These calculated values have been blurred a little, so none is exact

Within approximate hybrid DFT (HSE06), the Ta_Hf-Al_Hf complex in baddeleyite-type HfO2 is found to have a transition level above valence band (-1/-2) of 5.84 eV. Within approximate hybrid DFT (HSE06), the Ta_Hf-Sc_Hf complex in monoclinic ZrHfO4 [Pc] (ordered arrangement of the alloy atoms) is found to have a transition level above valence band (+1/0) of 0.7 eV. Within approximate hybrid DFT (HSE06), substitutional vanadium on the silicon site complexed with substitutional arsenic on the silicon site in 4H-SiC is found to have a transition level above valence band (+2/+1) of 0.09 eV. Within approximate hybrid DFT (HSE06), the V_F-La_Ca complex in cubic CaF2 [Fm-3m] is found to have a transition level above valence band (+1/0) of 7.61 eV. The N_O-As_Si complex in α-quartz SiO2 [P3221] was studied in approximate hybrid DFT (HSE06) (remark: the host may rearrange around As_Si–N_O(-2)), where its transition level above valence band (0/-2) equals 6.43 eV. The H_i-C_O complex in corundum (Al2O3) was studied in approximate hybrid DFT (HSE06) (remark: the host may rearrange around C_O–H_i(-3)), where its transition level above valence band (-1/-3) equals 7.51 eV.